Crystal & Symmetry & Functional & Isotope-pure κ$_{ph}$ at T = 300 K, averaged over directions (BTE, r2SCAN) [W/m-K] \\
\hline
terbium pyrogermanate & Fd-3m, cubic & ML-r2SCAN meta-GGA & 6 \\